Machine-learning estimates, not calculations

Q: What does estimated r2SCAN+rVV10 give for an orthorhombic Cr3C2(001)/monoclinic Co2Al9(001) junction?
A: The W_sep is 3.94 J m-2.

Task: estimate the estimated r2SCAN+rVV10 result for the Ta2C(01−11) (anti-CdI2 structure)/Ca(111) interface (remark: this method has passed no lab check, and failed one on pairs that react).
Answer: W_sep 2.02 J m-2

Q: What does estimated r2SCAN+rVV10 give for a cubic BaSnO3(110)/tetragonal PtS(101) junction?
A: The W_sep is 1.14 J m-2.

Task: estimate the estimated r2SCAN+rVV10 result for a rhombohedral Al4C3(0001)/trigonal GaAsO4(0001) junction.
Answer: W_sep 1.25 J m-2